# Learned estimates of DFT results for materials that may not exist (not first-principles results)

Calculations on CaY2CdNi8 intermetallic (F-43m) with ML-DFT-r2SCAN yield a cohesion energy of 4.31 eV per atom.